ML-r²SCAN gives Co$_{16}$Ta$_6$Ti$_9$V [P$\bar{6}$m2, #187] a predicted band gap of 0.00 eV. ML-r²SCAN predicts that CaSeSi$_2$Zn [I$\bar{4}$m2, #119] has a bulk modulus B of 64 GPa. ML-r2SCAN+U gives Ni$_2$O$_{12}$S$_3$ [C2/c, #15] a heat of formation of -1.27 eV/atom. ML-r²SCAN gives AsNSr$_3$(001) surface [C2/m, #12] an E$_{vac}$ − E$_{VBM}$ of 2.25 eV.